Estimated by a model fitted to DFT

surrogate HSE predicts that diffusion of the S_{Se}-V_{Se} complex in ZnSe (neutral) has a migration barrier of 2.27 eV.